# Machine-learning estimates for materials that may not exist (not first-principles results)

With ML-r2SCAN meta-GGA, we obtain for Co₀.₆₂Y₀.₁₇Ti₀.₁₃P₀.₀₈ metallic glass (remark: a learned potential made the glass; the modulus is about 15% above a fully relaxed glass's) a Young's modulus (Y) of 105 GPa.
Calculations on amorphous Sb25Ge33Te23Se19 with ML-r2SCAN+rVV10 (remark: a learned potential made the glass) yield a Young's modulus (Y) of 29.0 GPa.
With ML-r2SCAN+rVV10, we obtain for amorphous silicon aluminum oxynitride (Si₀.₈₃Al₀.₁₇O₁.₆₄₁N₀.₁₈₂) (remark: a learned potential made the glass) a Young's modulus (Y) of 88 GPa.
Calculations on Fe₀.₆₄B₀.₂₅Ni₀.₁₁ metallic glass (density 2.051 g/cm³) with ML-r2SCAN+rVV10 (remark: a learned potential made the glass) yield a Young's modulus (Y) of 191 GPa.
Calculations on a-K₀.₈₈Si₀.₁₂O₀.₆₈ with ML-r2SCAN+rVV10 (remark: a learned potential made the glass) yield a Young's modulus (Y) of 26.5 GPa.
With ML-r2SCAN meta-GGA, we obtain for Ti₀.₅₇Ta₀.₂₉Si₀.₁₄ metallic glass (remark: a learned potential made the glass; the modulus is about 15% above a fully relaxed glass's) a Young's modulus (Y) of 124 GPa.
With ML-r2SCAN+rVV10, we obtain for a-Sn₀.₅₆Si₀.₂₂In₀.₂₂O₁.₈₉ (remark: a learned potential made the glass) a Young's modulus (Y) of 106 GPa.
Calculations on a-S₀.₇₄P₀.₂₆ with ML-r2SCAN+rVV10 (remark: a learned potential made the glass) yield a Young's modulus (Y) of 11.6 GPa.
With ML-r2SCAN+rVV10, we obtain for amorphous aluminum magnesium oxynitride (Al₀.₆₅Mg₀.₃₅O₁.₁₁₈N₀.₁₃₈) (remark: a learned potential made the glass) a Young's modulus (Y) of 146 GPa.
Calculations on a-Si₀.₆₂Al₀.₂₇Mg₀.₁₁O₁.₇₆ with ML-r2SCAN+rVV10 (remark: a learned potential made the glass) yield a Young's modulus (Y) of 82 GPa.
Calculations on amorphous silicon aluminum oxynitride (Si₀.₈₇Al₀.₁₃O₁.₁₇₈N₀.₅₀₅) with ML-r2SCAN+rVV10 (remark: a learned potential made the glass) yield a Young's modulus (Y) of 124 GPa.
With ML-r2SCAN+rVV10, we obtain for amorphous Bi50S19Se31 (remark: a learned potential made the glass) a Young's modulus (Y) of 25.7 GPa.
With ML-r2SCAN+rVV10, we obtain for a-Ta₀.₅₆Si₀.₂₂Zn₀.₁₇Al₀.₀₅O₂.₀₈ (remark: a learned potential made the glass) a Young's modulus (Y) of 85 GPa.
Calculations on a-Se₀.₆₇K₀.₃₃ with ML-r2SCAN+rVV10 (remark: a learned potential made the glass) yield a Young's modulus (Y) of 16.5 GPa.
With ML-r2SCAN meta-GGA, we obtain for amorphous Ni76N20Si4 (remark: a learned potential made the glass; the modulus is about 15% above a fully relaxed glass's) a Young's modulus (Y) of 122 GPa.
With ML-r2SCAN meta-GGA, we obtain for W₀.₆₃Al₀.₃₇ metallic glass (remark: a learned potential made the glass; the modulus is about 15% above a fully relaxed glass's) a Young's modulus (Y) of 198 GPa.